Values estimated by a neural network for known or invented materials

[ML-r2SCAN meta-GGA] monoclinic Ga(SO4)(OH) [C2/c]: average electron effective mass = 0.5 m0
[ML-HSE06 hybrid DFT] monoclinic BaZn5Cu9As2O20 [P21]: high-frequency dielectric constant = 4.3